RhO₂ contact to InAlAs₂(001) by ML-r²SCAN => interface energy -4.57 J/m²
non-crystalline Ta₁₄Zr₁₄Mg₄.₆O₆₇.₅ by ML-r2SCAN+rVV10 (remark: a learned potential made the glass) => Young's modulus 116 GPa
barium sulfate (space group P-1, #2) by ML-r²SCAN => electron effective mass 0.56 m_e
NiGa contact to AlGaAs₂(110) by ML-r²SCAN => interface energy 1.01 J/m²
C12H8O4 (space group P-1) by ML-HSE => predicted band gap 3.35 eV
ZnSc₂S (space group I422, #97) by ML-HSE => predicted band gap 0.00 eV
Tc in the Ti matrix (T = 450 K) by ML-r²SCAN => free energy of segregation to grain boundaries -0.44 eV
Zn₆Ba₄C₅N₁₀O₅ (space group P2₁/c, #14) by ML-r2SCAN+rVV10 => electron effective mass 0.93 m_e
Al₄Pt₃Y₂Ge (space group P-4m2, #115) by ML-r²SCAN => bulk modulus 127 GPa
cubic YB₆(110) on a cubic Sc₂O₃(100) substrate by ML-r2SCAN+rVV10 with HSE06 band edges (remark: this method failed a lab check) => electron barrier 1.54 eV
Fm-3m YSb(100) on Pnma Ca2GeO4(010) by ML-r2SCAN+rVV10 with HSE06 band edges (remark: this method failed a lab check) => electron barrier 1.03 eV
amorphous 73SiO2-16CaO-11TiO2 (mol%) by ML-r2SCAN with HSE06's shift (remark: a learned potential made the glass; this method failed a lab check) => predicted Tauc gap 4.75 eV
orthorhombic CrB(010) on a B3 BeTe(110) substrate by ML-r2SCAN+rVV10 with HSE06 band edges (remark: this method failed a lab check) => electron barrier 1.42 eV
HfC contact to β-Ga₂O₃(100) by ML-r²SCAN => interface energy -1.95 J/m²
Sc2TeSe2 (space group R-3m) by ML-r²SCAN => electronic permittivity by r2SCAN 9.2
ScZn₂SbN₄ (space group I-4, #82) by ML-r2SCAN+rVV10 => predicted band gap 1.79 eV
Si–Si₀.₁₂₅Ge₀.₇₅Sn₀.₁₂₅ heterointerface, strained to Si₀.₂₅Ge₀.₇₅ (001) by ML-HSE06 + SOC (remark: this method failed a lab check) => electron barrier from the first layer into the second 0.67 eV
Ca2MgWO6 (space group P-1) by ML-r²SCAN (remark: without LO-TO splitting) => highest zone-center phonon 845 cm-1
LaSn₃ contact to diamond(100) by ML-r²SCAN => interface energy 4.02 J/m²
ZnO–In₀.₂₅Al₀.₄₃₇₅Ga₀.₃₁₂₅N heterointerface, strained to AlN (0001) by ML-HSE06 + SOC (remark: this method failed a lab check) => hole barrier from the first layer into the second 0.09 eV
Re₂Mo₂N (space group R-3m, #166) by ML-r²SCAN => shear modulus 161 GPa
NdKTeSe (space group R3m, #160) by ML-r2SCAN+rVV10 => shear modulus 21.4 GPa
film of Ni(001) on bixbyite-type In₂O₃(110) by ML-r2SCAN+rVV10 with HSE06 band edges => electron barrier -0.17 eV
Ni2(SO3)F2 (space group Pnma) by ML-HSE => predicted band gap 5.08 eV
Pd₅RhSe₄ (space group I222, #23) by ML-r²SCAN => predicted band gap 0.00 eV
SnNiCo₄K₄Se₁₀ (space group P-4m2, #115) by ML-r2SCAN+rVV10 => bulk modulus 36.1 GPa
Zr3Nb4In (space group P4/mmm), (112) surface by ML-r2SCAN+rVV10 => work function 4.34 eV
film of Co(0001) on YPO₄(100) by ML-r2SCAN+rVV10 with HSE06 band edges => electron barrier 3.66 eV
MgMo (space group Pnma, #62) by ML-r²SCAN => mean linear thermal expansion at 300 K 10.7 ppm/K
film of W(110) on La₂O₃(0001) by ML-r2SCAN+rVV10 with HSE06 band edges => electron barrier 1.45 eV
two-layer BaCNSTe(H₂O) by ML-r2SCAN+rVV10 (remark: this method failed a lab check) => work of separation 0.437 J/m²
V2CoCuTe9Pt2 (space group Cmcm) by ML-HSE => predicted band gap 0.00 eV